These calculated values have been blurred a little, so none is exact

crystal  space group  case  theory  remark  result
GeO2  #152  diffusion of interstitial Ti, α-quartz, q=+2  approximate HSE06  At the highest saddle the closed shell isn't the lowest electronic state  migration barrier for 3D diffusion 2.28 eV
TiO2  #141  Ti-vacancy-assisted migration of Ti-site Ga, anatase, q=-5  approximate HSE06  The guest and the vacancy have formal charges of one sign, so they may repel, and be kept together only by the definition  ΔEm ([0 1 0] direction) 2.48 eV
AlLaO3  #167  diffusion of interstitial Mg, rhombohedral, q=+2  approximate r2SCAN  2 of the search's elastic bands or relaxations gave no result, which could hide a lower path  migration barrier for 3D diffusion 0.49 eV
Sc2O3  #206  diffusion of interstitial Zr, bixbyite, q=+4  approximate HSE06  -  migration barrier for 3D diffusion 2.78 eV
HfO2  P21/c  F migration by the interstitial mechanism, monoclinic, charge -1  approximate HSE06  -  migration energy for two-dimensional diffusion in the (1 0 0) plane 1.52 eV
CaF2  Fm-3m  Ni migration by the interstitial mechanism, fluorite-type, charge +2, unpaired electrons: 2  approximate r2SCAN  -  migration barrier for 3D diffusion 2.12 eV
In2O3  #206  diffusion of interstitial Sn, bixbyite, q=+4  approximate r2SCAN  In r2SCAN a form with the displaced host atom further from the guest, or the host further rearranged, lies up to 0.9 eV below the lowest compact form; The r2SCAN search in 320 sites also met a path whose top is at only about 1.4 eV; The lowest form's or the saddle's largest moves, in the smaller cell and then in HSE06, add up to over 0.8 Å, so HSE06's value is less sure  migration barrier for 3D diffusion 1.63 eV
MoS2  #194  S-vacancy-assisted migration of S-site N, bulk 2H, q=+1  approximate r2SCAN  In r2SCAN, at the highest saddle, a mostly empty level lies below the host's valence edge, so the defect may not quite hold this charge there  migration energy for two-dimensional diffusion in the (0 0 1) plane 3.25 eV
SiC  #186  diffusion of interstitial Au, 4H, q=-1  approximate HSE06  -  migration energy for two-dimensional diffusion in the (0 0 1) plane 0.99 eV
CdTe  #216  diffusion of interstitial Br, zinc-blende, q=+1  approximate HSE06  -  migration barrier for 3D diffusion 0.17 eV
TaLiO3  #161  O-vacancy-assisted migration of O-site Cl, rhombohedral, q=+3  approximate r2SCAN  The guest and the vacancy have formal charges of one sign, so they may repel, and be kept together only by the definition  migration energy for two-dimensional diffusion in the (0 0 1) plane 1.67 eV
YF3  #62  diffusion of interstitial Ge, orthorhombic, q=+4  approximate r2SCAN  -  ΔEm ([0 1 0] direction) 2.24 eV